ML estimates for real and hypothetical materials (not calculations)

| compound | space group | case | theory | remark | result |
|---|---|---|---|---|---|
| Ba2VO4 | #14 | calculated at 300 K | ML-r2SCAN+U | - | phonon thermal conductivity of the isotopically pure crystal 1.16 W/(m·K) |
| amorphous Mg72Se28 oxynitride with 40% N | - | - | ML-r2SCAN | a learned potential made the glass | predicted E_gap (incl. tail states) 2.48 eV |
| Bi(0001) on BaO(001) | - | - | ML-r2SCAN+rVV10 | this method failed a lab check | work of interfacial separation per unit area 0.40 J/m2 |
| junction between In0.25Ga0.75As0.6875Sb0.3125 and Hg0.3125Zn0.6875Se, strained to InP (001) | - | - | ML-HSE06+SOC | this method failed a lab check | valence-band edge of In0.25Ga0.75As0.6875Sb0.3125 above that of Hg0.3125Zn0.6875Se 0.85 eV |